Crystal & Symmetry & System & Theory & Remark & Result \\
\hline
MgZr$_{8}$Sn$_{7}$Pd$_{48}$ & Amm2 & - & ML-r2SCAN & - & ε″ (interband, 1.5 eV) 34 \\
Rh$_{2}$AuSn$_{2}$ & P4/mbm & - & ML-r2SCAN & - & real part of the dielectric constant at a wavelength of 633 nm 4 \\
Mn$_{9}$H$_{6}$FeO$_{8}$ & P$\bar{1}$ & - & ML-r2SCAN + SOC & - & spin splitting Δ$_{CB}$ 0 meV \\
CuSeS & R3m & - & ML-r2SCAN & - & unscreened plasma energy of the conduction electrons 4.9 eV \\
Hg2ZnTe2Se & Cmc21 & Se vacancy, in the growth that favours it most & ML-r2SCAN+rVV10 with HSE06 band edges & further charges may be stable & formation energy E$_{f}$ of the defect with charge -1 for a Fermi level at the top of the valence band 1.9 eV \\
Ba2Rh4CuAs3 & P-4m2 & - & ML-r2SCAN & - & real part of the dielectric constant at a wavelength of 633 nm 0 \\
La$_{6}$Tb$_{2}$AlSi$_{6}$Pd$_{4}$ & Cmcm & - & ML-r2SCAN & - & ε″ (interband, 2 eV) 18 \\
Co6PdSb2 & P-62m & - & ML-r2SCAN & - & ε″ (interband, 1.25 eV) 36 \\